# Properties predicted by machine learning for materials that may not exist (not calculations)

[ML-r²SCAN+rVV10] SrNaP [#189], at 300 kelvin: kL (no isotope scattering) = 3.3 W/m·K
[ML-r²SCAN] CuMnCr [#129] (remark: without LO-TO splitting): ω_max(Γ) = 278 1/cm